Surrogate-model predictions

Within ML-HSE06, interstitial Cl as a nearest neighbour of C at a site normally held by O in wurtzite BeO is found to have a pair binding energy at total charge 0 of 3.74 eV.
Within surrogate HSE06, N at an interstitial site in the first coordination shell of a vacant Ga site in β-Ga2O3 (remark: shallow levels aren't counted) is found to have a transition level above valence band (+1/0) of 1.58 eV.
Si substituting for Ce beside an In atom occupying a Ce site in fluorite CeO2 was studied in surrogate HSE06, where its binding energy in the neutral charge state equals 0.7 eV.
Within ML-predicted HSE06, Mg replacing an In atom next to a Nb_In substitution in In0.5Ga0.5As, with In and Ga in alternate (001) planes (the real alloy is mostly random) (remark: shallow levels aren't counted) is found to have a ε(+1/-1) − E_V of 0.54 eV.
Within estimated r2SCAN, P_i in charge state -1 in MoS2 (bulk 2H) is found to have a migration energy of 0.99 eV.
Within ML-HSE06, the H_i-K_i complex in quartz-type GeO2 is found to have a binding energy (positive if they attract) (Fermi level at the conduction band's bottom) of 0.64 eV.
P migration by the vacancy mechanism in Ni (Fm-3m) (fcc, on Ni's site, paired with a vacancy of Ni) was studied in ML-r2SCAN, where its hopping barrier for long-range diffusion equals 1.25 eV.
The Ba_La-V_O pair in A-type La2O3 was studied in surrogate HSE06, where its binding energy (positive if they attract) (between neutral defects) equals 3.82 eV.
A complex of substitutional F on the O sublattice and a K_Y substitution in bixbyite Y2O3 was studied in ML-predicted HSE06, where its stabilization energy of the pair in F_O(+1) + K_Y(-2) → F_O–K_Y(-1) equals 1.1 eV.
Within ML-HSE06, a complex of the Al vacancy and a N interstitial in wurtzite AlN is found to have an energy lowering upon pairing, v_Al(-3) + N_i(-1) → v_Al–N_i(-4) of -0.68 eV.
W_i in charge state +2 in CdTe (F-43m) (zinc-blende) was studied in estimated r2SCAN, where its migration barrier equals 1.04 eV.
Within ML-estimated HSE06, O on interstitial sites in the -2 charge state in AlAs (zinc-blende) is found to have a diffusion barrier of 2.03 eV.